Properties predicted by machine learning for known or invented materials (not calculations)

film of tetragonal Ta2Se(001) on monoclinic InTaO4(110) by ML-r²SCAN+rVV10 with HSE06 band edges (remark: this method failed a lab check) -> barrier height Φ_Bn 1.7 eV
film of cubic Nb3Pt(100) on tetragonal GeO2(100) by ML-r²SCAN+rVV10 with HSE06 band edges (remark: this method failed a lab check) -> barrier height Φ_Bn -0.1 eV
film of face-centered cubic Rh(110) on rhombohedral Ba3Nb2O8(0001), lattice match 2 by ML-r²SCAN+rVV10 with HSE06 band edges (remark: this method failed a lab check) -> barrier height Φ_Bn 2.1 eV
film of orthorhombic CuSe2(010) on rhombohedral Bi2Te2Se(0001) by ML-r²SCAN+rVV10 with HSE06 band edges (remark: this method failed a lab check) -> barrier height Φ_Bn -0.2 eV
film of hexagonal WB2(0001) on rhombohedral Ga2O3(0001) by ML-r²SCAN+rVV10 with HSE06 band edges (remark: this method failed a lab check) -> barrier height Φ_Bn 0.5 eV
P4/mmm TiAl(110) on Pna21 ZnSiN2(010) by ML-r²SCAN+rVV10 with HSE06 band edges (remark: this method failed a lab check) -> barrier height Φ_Bn 2.1 eV
film of trigonal Ta2C(01-11) on antiferroelectric PbZrO3(001) by ML-r²SCAN+rVV10 with HSE06 band edges (remark: this method failed a lab check) -> barrier height Φ_Bn 0.5 eV
film of cubic ScS(100) on monoclinic La2SiO5(010), lattice match 2 by ML-r²SCAN+rVV10 with HSE06 band edges (remark: this method failed a lab check) -> barrier height Φ_Bn 1.3 eV
film of 3C-Ag(111) on tetragonal BaSrTi2O6(110) [perovskite (100)], lattice match 2 by ML-r²SCAN+rVV10 with HSE06 band edges (remark: this method failed a lab check) -> barrier height Φ_Bn 0.1 eV
film of hexagonal V2AlC(0001) on monoclinic InGa3N4(010) [wurtzite (11-20)] by ML-r²SCAN+rVV10 with HSE06 band edges (remark: this method failed a lab check) -> barrier height Φ_Bn 0.0 eV
film of full-Heusler Co2MnSn(111) on rhombohedral InBO3(10-11) by ML-r²SCAN+rVV10 with HSE06 band edges (remark: this method failed a lab check) -> barrier height Φ_Bn 1.0 eV
film of face-centered cubic Al(100) on bixbyite Gd2O3(110) by ML-r²SCAN+rVV10 with HSE06 band edges (remark: this method failed a lab check; 4f levels left out) -> barrier height Φ_Bn 1.1 eV
film of tetragonal Ta2Si(101) on α-B6O(0001), lattice match 2 by ML-r²SCAN+rVV10 with HSE06 band edges (remark: this method failed a lab check) -> barrier height Φ_Bn 0.2 eV
film of orthorhombic Y3Ge4(001) on tetragonal MgSiAs2(001) by ML-r²SCAN+rVV10 with HSE06 band edges (remark: this method failed a lab check) -> barrier height Φ_Bn 0.8 eV
film of cubic HfB12(110) on orthorhombic CaSO4(100) by ML-r²SCAN+rVV10 with HSE06 band edges (remark: this method failed a lab check) -> barrier height Φ_Bn 3.4 eV
film of trigonal ZrTe2(0001) on trirutile MgSb2O6(100) by ML-r²SCAN+rVV10 with HSE06 band edges (remark: this method failed a lab check) -> barrier height Φ_Bn 0.0 eV
film of orthorhombic CuTe(001) on tetragonal CsAuCl3(001) by ML-r²SCAN+rVV10 with HSE06 band edges (remark: this method failed a lab check) -> barrier height Φ_Bn 0.4 eV
film of cubic TiW(110) [bcc (110)] on cubic PbTe(110), lattice match 2 by ML-r²SCAN+rVV10 with HSE06 band edges (remark: this method failed a lab check) -> barrier height Φ_Bn -0.3 eV
film of face-centered cubic Au(111) on zircon-type CaCrO4(100) by ML-r²SCAN+rVV10 with HSE06 band edges (remark: this method failed a lab check) -> barrier height Φ_Bn 0.4 eV
film of cubic TaN(100) on orthorhombic RuGa2(111) by ML-r²SCAN+rVV10 with HSE06 band edges (remark: this method failed a lab check) -> barrier height Φ_Bn 0.9 eV
film of hexagonal TaB2(10-12) on cubic NaCl(100) by ML-r²SCAN+rVV10 with HSE06 band edges (remark: this method failed a lab check) -> barrier height Φ_Bn 1.7 eV
film of face-centered cubic Al(110) on orthorhombic PbCl2(101) by ML-r²SCAN+rVV10 with HSE06 band edges (remark: this method failed a lab check) -> barrier height Φ_Bn 0.8 eV
film of monoclinic TaSb2(20-1) on rhombohedral RhF3(0001), lattice match 3 by ML-r²SCAN+rVV10 with HSE06 band edges (remark: this method failed a lab check) -> barrier height Φ_Bn 1.2 eV
P63/mmc Ta2GaC(0001) on R-3 CaSnO3(0001) by ML-r²SCAN+rVV10 with HSE06 band edges (remark: this method failed a lab check) -> barrier height Φ_Bn 0.0 eV
film of cubic TiIr3(110) on t-ZrO2(001) by ML-r²SCAN+rVV10 with HSE06 band edges (remark: this method failed a lab check) -> barrier height Φ_Bn 1.5 eV
film of D019 Ti3Al(0001) on rhombohedral CuAlO2(01-12) by ML-r²SCAN+rVV10 with HSE06 band edges (remark: this method failed a lab check) -> barrier height Φ_Bn 1.4 eV
P42/mnm RuO2(100) on Fd-3m La2Hf2O7(110) by ML-r²SCAN+rVV10 with HSE06 band edges (remark: this method failed a lab check) -> barrier height Φ_Bn 3.6 eV
film of orthorhombic ZrGe2(001) on tetragonal TmOI(001), lattice match 2 by ML-r²SCAN+rVV10 with HSE06 band edges (remark: this method failed a lab check; 4f levels left out) -> barrier height Φ_Bn 1.3 eV
film of hexagonal Nb4AlC3(0001) on tetragonal Cu2HgSiTe4(001) by ML-r²SCAN+rVV10 with HSE06 band edges (remark: this method failed a lab check) -> barrier height Φ_Bn 0.4 eV
P6/mmm YGa2(10-11) on P-4m2 Si3Ge(112) [diamond structure (110)] by ML-r²SCAN+rVV10 with HSE06 band edges (remark: this method failed a lab check) -> barrier height Φ_Bn 0.4 eV
Pm-3m MgPd(110) on P3221 CaIr2P2(0001) by ML-r²SCAN+rVV10 with HSE06 band edges (remark: this method failed a lab check) -> barrier height Φ_Bn 0.4 eV
Fm-3m Au(100) on Pnnm FeP2(010), fit 3 by ML-r²SCAN+rVV10 with HSE06 band edges (remark: this method failed a lab check) -> barrier height Φ_Bn 0.4 eV